Estimates for ideal, clean interfaces

{"formula": "C2/m GaTe(20-1) on Fm-3m Ar(100)", "xc": "ML-estimated r²SCAN+rVV10", "work of separation [J/m²]": 0.1}
{"formula": "C15 ZrW2(110) on top of orthorhombic LaGaO3(100)", "xc": "ML-estimated r²SCAN+rVV10", "remark": "this method failed a lab check: work of separation", "work of separation [J/m²]": 3}